All values below are estimates from a machine-learned model of what the named method would give, not calculations or measurements. Some random noise has been added.

Applied to a Zr_Si-Bi_Si pair in silicon-I, ML-predicted HSE gives the binding energy (positive if they attract) (between neutral defects) as 1.1 eV.
Going by ML-predicted HSE, the association energy for neutral defects (energy released on pairing) for Ba on Ge's site next to Pd on Ge's site in diamond-cubic Ge (Fd-3m) should be about 2.13 eV.
For sulfur occupying one Si site at the buried interface of WB2-covered Si(111) (remark: an idealized interface), the bulk-to-interface segregation energy expected from ML-predicted r²SCAN is about -2.6 eV.
If you need the E_bind (neutral defects, energy cost of separating the pair) for a platinum interstitial adjacent to a nickel interstitial in 2H-molybdenum disulfide (P6_3/mmc, hexagonal), ML-predicted HSE gives about 1.11 eV.
The table lists the ML-predicted HSE E_bind for neutral pair from neutral constituents (positive = bound) for the (Cl_i + Ni_i) complex in bixbyite In2O3 (Ia-3, No. 206) as 3.04 eV.
System: interstitial nitrogen sitting between the Hf2Ga (relaxed from COD 1524524) film and the SiGe(001) surface (remark: an idealized interface); functional: ML-predicted r²SCAN; segregation energy (minimum dopant energy over interface sites minus its energy within the semiconductor): about -3.3 eV.
Estimated pair stabilization energy (energy saved by combining two neutral defects into a neutral complex) for the nearest-neighbour pair of the antimony-on-Se substitution and one silver atom adsorbed on the sheet in single-layer WSe2 (ML-predicted HSE): 1.81 eV.
Turning to interstitial boron bound to the dopant-decorated vacancy B3V in Si, the ML-predicted HSE interstitial detachment energy (cost of moving the added interstitial far from the cluster, all species neutral) amounts to 4.73 eV.
At the ML-predicted HSE level, the pairing energy for neutral pair from neutral constituents (> 0 is attractive) for an Alᵢ-Nbᵢ pair in antiferrodistortive SrTiO₃ is 0.9 eV.
For Fe on Ge's site next to vanadium on Ge's site in diamond-cubic Ge (Fd-3m), we find the ML-predicted HSE binding energy (positive if they attract) (between neutral defects) to be 2.3 eV.
The bulk-to-interface transfer energy (dopant energy at the best interface site minus that in the semiconductor) for a single sulfur interstitial located at the Si(001)/In0.8Nb0.2O1.7 boundary (remark: an idealized interface; a learned potential made the glass), according to ML-predicted r²SCAN, is -3.3 eV.
For a vacancy of N next to interstitial vanadium in Si2N2O (Cmc21), the complex binding energy (positive if bound) for neutral defects at the ML-predicted HSE level of theory is 4.1 eV.
In the ML-predicted r²SCAN description of the V2Ga5 (relaxed from COD 9008112)/SiGe(001) heterointerface hosting substitutional selenium on the Si site (remark: an idealized interface), the bulk-to-interface segregation energy is -1.7 eV.
ML-predicted r²SCAN | the Au/Ge(001) heterointerface hosting an extra oxygen atom between lattice sites (remark: an idealized interface) | segregation energy (best interface site versus semiconductor bulk, negative values favour pile-up) | 0.28 eV
The short answer is that the ML-predicted HSE binding energy (neutral pair from neutral constituents, energy cost of separating the pair) for the Sc–Na complex (Sc_Sn–Na_Sn) in α-tin(II) oxide is 0.6 eV.
The ML-predicted r²SCAN number for the work of adhesion (energy per area to part the interface into relaxed surfaces, leaving the impurity where the energy is lower) of Au(001) on Y2SiO5(-111) with 0.91 ML of chromium trapped beneath the film (remark: not checked against measurements) is about 1.3 J m-2.
Within the ML-predicted HSE approximation, the pair binding energy for neutral defects (energy released on pairing) for Cd on Zn's site next to Hf on In's site in InGaZnO4 (P2/m, an ordered alloy) takes the value about 0.9 eV.
